Neural-network predictions.

[ML-RPBE] rhombohedral Sc6In3B6Sb3Rh22 (R-3m, #166), (0001) surface plane: OOH adsorption energy (RPBE) = 3.57 eV
[an ML model of the study of adsorption in HSE06+D4 (starting from r2SCAN's structures)] MgHf2O5 (Cmcm), (001) surface: ΔE_H* (HSE06+D4) = 1.31 eV
[an ML model of the study of adsorption in HSE06 (starting from r2SCAN's structures)] hexagonal Ga3IrBa2 (P63/mmc, #194), (10-11) surface plane: O adsorption energy (HSE06) = -0.94 eV
[an ML model of the study of adsorption in HSE06 (starting from r2SCAN's structures)] monoclinic Pt3Nb (P21/m, #11), (100) surface plane: H adsorption energy (HSE06) = -0.65 eV
[ML-RPBE] orthorhombic Cu4Ca3Ge4 (Immm, #71), (121) surface plane: RPBE adsorption energy of N = 0.29 eV
[ML-BEEF-vdW, on RPBE's structures] cubic Cu6NiO8 (Fm-3m, #225), (111) surface plane: BEEF-vdW-computed energy of adsorption for OOH = 3.86 eV
[ML-RPBE] triclinic Pt3Pd2 (P-1, #2), (100) surface plane: RPBE adsorption energy of H = -0.42 eV
[an ML model of the study of adsorption in HSE06 (starting from r2SCAN's structures)] tetragonal Ru4TiZr5 (P4/mmm, #123), (110) surface plane: Cl adsorption energy (HSE06) = -2.77 eV
[ML-RPBE] Y2MgCu (Cmcm), (010) surface: RPBE adsorption energy of H = -0.71 eV
[ML-r²SCAN] monoclinic PdSb (P21/m, #11), (001) surface plane: r2SCAN-calculated hydrogen adsorption energy ΔE_H = 0.12 eV
[ML-RPBE] orthorhombic Ga3Rh2Sr (Cmcm, #63), (010) surface plane: RPBE adsorption energy of H = -0.19 eV
[ML-RPBE] tetragonal CrMgSi (P4/nmm, #129), (001) surface plane: OH adsorption energy (RPBE) = -1.18 eV